Machine-learning estimates, not calculations

1. monoclinic hafnium(IV) oxide (P2$_1$/c, No. 14), lanthanum substituting for hafnium paired with rhenium substituting for hafnium: surrogate HSE06 hybrid DFT (remark: shallow levels aren't counted) transition level below conduction band (+2/+1) 3.58 eV
2. 4H-SiC (P63mc), B on Si's site next to F on C's site: estimated HSE06 hybrid DFT (remark: shallow levels aren't counted) transition level below conduction band (+1/0) 1.24 eV
3. bixbyite diindium trioxide (Ia$\bar{3}$, No. 206), lithium substituting for indium paired with scandium substituting for indium: ML-estimated HSE06 hybrid DFT (remark: shallow levels aren't counted) transition level below conduction band (0/-1) 1.45 eV
4. alpha-aluminum(III) oxide, tin substituting for aluminum paired with nitrogen at an interstitial site: ML-predicted HSE06 hybrid DFT (remark: shallow levels aren't counted) transition level below conduction band (+2/+1) 5.81 eV
5. rutile tin(IV) oxide, gallium substituting for tin paired with chlorine at an interstitial site: estimated HSE06 hybrid DFT (remark: shallow levels aren't counted) transition level below conduction band (+1/0) 1.97 eV
6. monoclinic zirconium(IV) oxide (P2$_1$/c, No. 14), carbon substituting for zirconium paired with chlorine substituting for oxygen: ML-estimated HSE06 hybrid DFT (remark: shallow levels aren't counted) transition level below conduction band (+5/+3) 4.7 eV
7. β-gallium sesquioxide (C2/m, No. 12), calcium substituting for gallium paired with molybdenum substituting for gallium: surrogate HSE06 hybrid DFT (remark: shallow levels aren't counted) transition level below conduction band (0/-1) 0.57 eV
8. alpha-calcium difluoride, copper substituting for calcium paired with lithium at an interstitial site: surrogate HSE06 hybrid DFT (remark: shallow levels aren't counted) transition level below conduction band (+1/0) 6.47 eV
9. diamond cubic elemental silicon (Fd$\bar{3}$m, No. 227), copper at an interstitial site paired with interstitial silicon: ML-estimated HSE06 hybrid DFT (remark: shallow levels aren't counted) transition level below conduction band (+2/+1) 1.02 eV
10. c-boron nitride, bromine substituting for nitrogen paired with a boron monovacancy: ML-predicted HSE06 hybrid DFT (remark: shallow levels aren't counted) transition level below conduction band (+1/0) 3.17 eV
11. beta-trisilicon tetranitride, rhenium substituting for silicon paired with potassium at an interstitial site: surrogate HSE06 hybrid DFT (remark: shallow levels aren't counted) transition level below conduction band (+2/+1) 3.67 eV